Neural-network predictions for possibly hypothetical materials (not simulated directly)

When hexagonal NaCoPb2O3F4 [P-6m2] is calculated with ML-r2SCAN shifted to the HSE06 gap, the long-wavelength limit of the optical refractive index n∞ is 2.13.
We ran ML-r2SCAN+U shifted to the HSE06 gap on Cr2Mn3Ti(PO4)6 [P1] and found that its long-wavelength limit of the optical refractive index n∞ is 1.92.
When PbGe2I6 [R-3m] is calculated with ML-r2SCAN+rVV10 shifted to the HSE06 gap, the long-wavelength limit of the optical refractive index n∞ is 2.67.
We ran ML-r2SCAN shifted to the HSE06 gap on rhombohedral BeMoF6 [R-3] and found that its long-wavelength limit of the optical refractive index n∞ is 1.574.
We ran ML-r2SCAN+rVV10 shifted to the HSE06 gap on Rb2Gd2Se3S [P3m1] and found that its long-wavelength limit of the optical refractive index n∞ is 2.27.
We ran ML-r2SCAN shifted to the HSE06 gap on RbBF4 [P21/m] and found that its long-wavelength limit of the optical refractive index n∞ is 1.370.
When monoclinic Cs2Au2CdBi2 [C2/m] is calculated with ML-r2SCAN shifted to the HSE06 gap, the long-wavelength limit of the optical refractive index n∞ is 2.90.
When triclinic S15H12FNa3O2 [P-1] is calculated with ML-r2SCAN+rVV10 shifted to the HSE06 gap, the long-wavelength limit of the optical refractive index n∞ is 1.89.
We ran ML-r2SCAN+rVV10 shifted to the HSE06 gap on orthorhombic MnZn2Hg2Te5 [Amm2] and found that its long-wavelength limit of the optical refractive index n∞ is 2.99.
When orthorhombic LaFeS3 [Pnma] is calculated with ML-r2SCAN shifted to the HSE06 gap, the long-wavelength limit of the optical refractive index n∞ is 3.36.
When trigonal MgV2F12 [P-3] is calculated with ML-r2SCAN+U shifted to the HSE06 gap, the long-wavelength limit of the optical refractive index n∞ is 1.69.
We ran ML-r2SCAN shifted to the HSE06 gap on Pb2ZnTi2O7 [P-421m] and found that its long-wavelength limit of the optical refractive index n∞ is 2.09.
When trigonal Ag3CaNi2F9 [P-3m1] is calculated with ML-r2SCAN+U shifted to the HSE06 gap, the long-wavelength limit of the optical refractive index n∞ is 1.63.
When ThSe2 [P-3m1] is calculated with ML-r2SCAN+rVV10 shifted to the HSE06 gap, the long-wavelength limit of the optical refractive index n∞ is 2.56.
We ran ML-r2SCAN+U shifted to the HSE06 gap on monoclinic Mg3OF5 [C2/m] and found that its long-wavelength limit of the optical refractive index n∞ is 1.403.
We ran ML-r2SCAN+rVV10 shifted to the HSE06 gap on trigonal Sr3P2O2S6 [P-3m1] and found that its long-wavelength limit of the optical refractive index n∞ is 2.03.
When monoclinic PmTaBr8 [P2/c] is calculated with ML-r2SCAN+rVV10 shifted to the HSE06 gap, the long-wavelength limit of the optical refractive index n∞ is 2.10.
When monoclinic C14H14N4Se2 [P21/c] is calculated with ML-r2SCAN+rVV10 shifted to the HSE06 gap, the long-wavelength limit of the optical refractive index n∞ is 1.92.
When CsNaHfCl6 [P-31c] is calculated with ML-r2SCAN+rVV10 shifted to the HSE06 gap, the long-wavelength limit of the optical refractive index n∞ is 1.65.
We ran ML-r2SCAN+rVV10 shifted to the HSE06 gap on rhombohedral RbNaAl2F8 [R-3] and found that its long-wavelength limit of the optical refractive index n∞ is 1.370.
When TlAl(BO3)2 [C2] is calculated with ML-r2SCAN shifted to the HSE06 gap, the long-wavelength limit of the optical refractive index n∞ is 1.82.
When trigonal Rb11NaCu2PdI8Br6 [P-31c] is calculated with ML-r2SCAN+rVV10 shifted to the HSE06 gap, the long-wavelength limit of the optical refractive index n∞ is 1.80.
We ran ML-r2SCAN+rVV10 shifted to the HSE06 gap on triclinic LiMg3Cd4Sn6P13 [P-1] and found that its long-wavelength limit of the optical refractive index n∞ is 3.01.
We ran ML-r2SCAN shifted to the HSE06 gap on monoclinic KH3PO3F [P21/c] and found that its long-wavelength limit of the optical refractive index n∞ is 1.471.